{"compound": "In₇Pd₁₆La₆", "space_group": "R3̄, rhombohedral", "method": "ML-HSE", "estimated E_g [eV]": 0.00}
{"compound": "SnPoSe₂", "space_group": "Pmc2₁, orthorhombic", "method": "ML-HSE", "estimated E_g [eV]": 0.23}
{"compound": "RhLa₂O₄", "space_group": "I4/mmm, tetragonal", "method": "ML-HSE", "estimated E_g [eV]": 0.00}
{"compound": "BaSe₂Te", "space_group": "Cmc2₁, orthorhombic", "method": "ML-HSE", "estimated E_g [eV]": 1.09}